Machine-learning estimates, not calculations

Calculations on Mg on Si's site next to interstitial Cr in 4H-SiC (P63mc) with ML-predicted hybrid DFT (HSE06) yield an association energy (neutral pair from neutral constituents, > 0 is attractive) of 4.46 eV. Calculations on interstitial Li adjacent to As-site S in GaAs with surrogate hybrid DFT (HSE06) (remark: shallow levels aren't counted) yield a charge-state transition level (+2/0) under the CBM of 0.21 eV.